A fitted model's guesses (not first-principles results):

With ML-r2SCAN meta-GGA, we obtain for a (100)-oriented surface of Ca4ScGaAl2O10 (space group P2_1/c) (from the bulk band edges) an ionization potential of 6.4 eV. With ML-r²SCAN+U, we obtain for a (100)-oriented surface of K2NiZr2F12·6H2O (space group P2_1/c) (from the bulk band edges) an ionization potential of 7.1 eV.